Rough figures, taken from calculations and perturbed at random

ferroelectric orthorhombic HfO2, N dopant on an O site complexed with an Y dopant on a Hf site by approximate HSE06 → binding energy Eb (EF at the CBM, > 0 is attractive) -0.9 eV